monolayer GeSe supported on Pd(100) by ML-r2SCAN+rVV10 with HSE06 band edges (remark: this method failed a lab check) -> n-SBH 0.84 eV
Cu₃OF₅ (P1̄) by ML-DFT-r2SCAN -> modulus of rigidity 34.9 GPa
In₀.₁₂₅Al₀.₆₈₇₅Ga₀.₁₈₇₅N–GaN heterointerface, coherently strained to (0001)-oriented AlN by ML-HSE06+SOC (remark: this method failed a lab check) -> CBO (GaN relative to In₀.₁₂₅Al₀.₆₈₇₅Ga₀.₁₈₇₅N) -0.33 eV
Ag₂Zn₁₂NbTi₉Y (P2₁/c) by ML-DFT-r2SCAN -> ħω_p 1.86 eV
In₄AsP₃ (Amm2), sulfur at the phosphorus position (S_P) by ML-r2SCAN+rVV10 with HSE06 band edges (remark: further charges may be stable) -> ε(+1/0) − Ev 1.08 eV
InCo₄O₈ (Cm) by ML-r2SCAN+U and HSE06 -> static relative permittivity 11.1
InₓGa₁₋ₓAs (x = 0.1875)–GaSb heterointerface, coherently strained to (001)-oriented GaAs by ML-HSE06+SOC (remark: this method failed a lab check) -> CBO (GaSb relative to In₀.₁₈₇₅Ga₀.₈₁₂₅As) 0.38 eV
a-Ge₀.₅₄B₀.₃₂Ca₀.₁₄O₁.₇ by ML-r2SCAN+rVV10 (remark: a learned potential made the glass) -> Young modulus 51.8 GPa
monolayer ZrS₃ supported on Ti(101̄1) by ML-r2SCAN+rVV10 with HSE06 band edges (remark: this method failed a lab check) -> n-SBH -0.04 eV
crystalline W₃Ir deposited on a-ZrO₂, with 2 interfacial O atoms per nm² by ML-DFT-r2SCAN (remark: a learned potential made the glass) -> unrelaxed Wad 3.37 J m⁻²
GaAs₁₋ₓSbₓ (x = 0.625)–GaP heterointerface, coherently strained to (001)-oriented InP by ML-HSE06+SOC (remark: this method failed a lab check) -> CBO (GaP relative to GaAs₀.₃₇₅Sb₀.₆₂₅) -0.20 eV
amorphous 78SrO·22SiO2 by ML-r2SCAN with HSE06's shift (remark: a learned potential made the glass; this method failed a lab check) -> predicted Tauc gap energy ET 4.54 eV
NbNi₃ in contact with InGaAs₂(001) by ML-DFT-r2SCAN -> interfacial energy per unit area (γ_int) 0.89 J m⁻²
(100)-oriented Fr₃CoN₆O₁₂ surface (Fm3̄), from the bulk band edges by ML-DFT-HSE06 -> E_vac − E_VBM 6.46 eV
a-Si₀.₂₁Sb₀.₁₄Te₀.₆₅ by an ML model of a learned potential -> specific mass 4.84 g cm⁻³
Zr on β-Ga2O3(001) by ML-r2SCAN with HSE06 band edges (remark: this method failed a lab check) -> n-SBH -0.02 eV